Surrogate-model predictions (not first-principles results)

ML-r²SCAN run on HBa2TcO6 (Fm-3m) finished: r2SCAN electronic dielectric constant = 5.34
ML-HSE06 run on Rb4In2O5 (P-1) finished: optical dielectric constant = 2.99
ML-r2SCAN and r2SCAN+rVV10 run on Li3CoFeS4 (C2/m) finished: optical dielectric constant = 6.22
ML-r²SCAN run on Tb2NdB3O9 (R-3) finished: optical dielectric constant = 3.31
ML-r2SCANh run on Ca3Mg3Si6As4P8 (I-4) finished: optical dielectric constant = 8.4
ML-r²SCAN run on ZnGa2Se4 (I-4) finished: r2SCAN electronic dielectric constant = 6.73
ML-r²SCAN run on Ca8As2S5 (C2/m) finished: r2SCAN electronic dielectric constant = 5.61
ML-r²SCAN run on Sr12Mg3Ta8NiO36 (C2) finished: r2SCAN electronic dielectric constant = 4.13
ML-HSE06 run on SrMg6Cr2FeH20 (P-3m1) finished: optical dielectric constant = 4.45
ML-HSE06, on the structure from r2SCAN+U run on LaYSn2O6 (P2_1) finished: high-frequency dielectric constant (HSE06) = 4.70
ML-HSE06, on the structure from r2SCAN+U run on CaZnGe2O6 (C2/c) finished: optical dielectric constant = 3.28
ML-HSE06 run on TlHg3Cd3SnAs3Se12 (R3) finished: optical dielectric constant = 7.96
ML-r²SCAN run on Sr2GaRhO5 (P-1) finished: r2SCAN electronic dielectric constant = 4.79
ML-r²SCAN run on NaMgP (P-62m) finished: optical dielectric constant = 6.42
ML-r2SCANh run on MgV2Zn8Cd4O18 (Pmmn) finished: optical dielectric constant = 4.16
ML-HSE06 run on Cs2TeO3 (C2/m) finished: optical dielectric constant = 2.75
ML-HSE06 run on Mg3CdTe4 (P-43m) finished: optical dielectric constant = 5.45
ML-r²SCAN run on RbCu3Te2 (R-3m) finished: optical dielectric constant = 8.2
ML-r²SCAN run on GaAlAsP (R3m) finished: optical dielectric constant = 9.0
ML-HSE06 run on RbBaSbO4 (Pnma) finished: optical dielectric constant = 2.94
ML-PBEsol+U run on Lu2Mo4O15 (P2_1/c) finished: optical dielectric constant = 3.60
ML-HSE06 run on Ba2Ca2OSe2F2 (I4/mmm) finished: optical dielectric constant = 3.95
ML-r²SCAN run on LaSm3S6 (P2_1/m) finished: optical dielectric constant = 6.33
ML-r²SCAN run on BaMgSiS4 (Ama2) finished: optical dielectric constant = 4.12